{"compound": "bilayer CdPSe3", "method": "ML-r2SCAN+rVV10", "remark": "this method failed a lab check", "work of separation W_sep [J m-2]": 0.249}
{"compound": "NbMnTe2 bilayer", "method": "ML-r2SCAN+rVV10", "remark": "this method failed a lab check", "work of separation W_sep [J m-2]": 0.358}